tetragonal Al4Tl2Se9 (P4/m, no. 83) by ML-r2SCAN -> static k value 19.6
hexagonal Ir2CdSe4 (P6_3mc, no. 186) by ML-r2SCAN -> static k value 15.0
monoclinic Li2Sb2AsP3 (C2, no. 5) by ML-r²SCANh -> static k value 11.3
HgSiSe3 (C2/m) by ML-r²SCAN and r²SCAN+rVV10 -> static k value 13.7